Estimates, from a fitted model

# ML-estimated shear modulus [GPa]; ML-estimated ΔH_f [eV/atom]; ML-estimated bulk modulus [GPa]; ML-estimated atomic volume [Å³]; ML-estimated Debye temperature [K]
FeBi₂P₂MoO₁₂ = 35.8, -2.0, 68, 13.16, 337
CsZrCuO₃ = 26.0, -2.5, 61, 18.41, 272
Zn₂SnGeP₄ (space group #82) = 45.9, -0.29, 76, 21.3, 396
LaNi₄S = 53, -0.61, 130, 14.93, 344
Mg₂Si₀.₃₄₃Fe₀.₁₄₇Sn₀.₅Bi₀.₀₁ = 37.3, -0.22, 51, 21.9, 387
NaCaF₃ = 31.9, -3.7, 57, 13.81, 465
Cu₂Sn = 39.6, -0.05, 100, 15.44, 289
CaSbS (space group #194) = 23.9, -1.4, 43, 26.4, 259
Sm₂SrFe₂O₇ = 74, -2.9, 160, 12.56, 448
BaFe(SiO₃)₂ = 40.7, -2.9, 80, 13.35, 432
Sn₀.₉Si₀.₁Te = 19.0, -0.29, 36, 31.3, 186
Cs₇Al₄CdF₂₁ = 13.9, -3.5, 26, 18.12, 224
Cr3Sn2 = 48.3, 0.00, 90, 16.62, 324
O₁.₉₇₁Y₀.₁₂Zr₀.₈₈ = 81, -3.8, 180, 11.71, 546
HfMoPt = 84, -0.65, 220, 17.13, 288
RbTlF₄ = 13.6, -2.3, 39, 17.23, 192
Ho₂Ta = 31.4, 0.01, 64, 26.0, 193
CrGeNi = 56, -0.25, 140, 12.80, 358
Cd3In2Te6 = 13.6, -0.45, 28, 33.9, 154
Zn(LiO)₂ = 55, -2.0, 90, 9.70, 585
BaCaAg₂N₂ = 33.6, -0.43, 68, 19.13, 256
C₀.₉Y₀.₁O₁.₉₇₁ = 11.1, -1.6, 18, 13.87, 306
Sr₅Si₂Sb₆ (space group #55) = 21.9, -0.8, 39, 32.6, 218
AgMnF₃ = 23.3, -2.2, 77, 13.44, 294
CsZnCl3 = 6.9, -1.9, 14, 30.5, 152
Ca3Tm4Fe2Ge3O18 = 60, -2.9, 150, 12.07, 459
CsNb4Cr2Cu4Se11 = 27.8, -0.79, 52, 21.2, 218
CoHo₂O₆Pr = 76, -3.2, 170, 12.53, 414
ZrC2 = 115, -0.48, 190, 11.36, 640
TiS₀.₂₃N₀.₇₇ = 140, -1.7, 240, 10.80, 737
Fe₂MoAs₄ = 71, -0.26, 110, 15.41, 361
SrC0.75Si0.25N2 = 22.6, -1.0, 69, 15.61, 325